Machine-learning estimates for known or invented materials (not calculations).

When MoScMgNaO6 (space group P2_1) is calculated with ML-DFT (r2SCAN), the vibrational free energy F_vib at T = 200 K is 61 meV/atom.
When TiP2O6F2 (space group P-3m1) is calculated with ML-r2SCAN+rVV10, the vibrational free energy F_vib at T = 200 K is 82 meV/atom.
We ran ML-DFT (r2SCAN) on BaSrZn2Cl8 (space group I-4) and found that its vibrational free energy F_vib at T = 200 K is -3 meV/atom.
When Ba2CaSb2 (space group P-3m1) is calculated with ML-r2SCAN+rVV10, the vibrational free energy F_vib at T = 200 K is -25 meV/atom.
When SrSiP2O8 (space group C2/c) is calculated with ML-DFT (r2SCAN), the vibrational free energy F_vib at T = 200 K is 92 meV/atom.
When sodium yttrium double sulfate (NaY(SO4)2) (space group C2/m) is calculated with ML-r2SCAN+U, the vibrational free energy F_vib at T = 200 K is 77 meV/atom.
We ran ML-DFT (r2SCAN) on Mg14CuBaO16 (space group Pmmm) and found that its vibrational free energy F_vib at T = 200 K is 61 meV/atom.
When Cr2Co2Bi2P3Pb4 (space group R3m) is calculated with ML-DFT (r2SCAN), the vibrational free energy F_vib at T = 200 K is -4 meV/atom.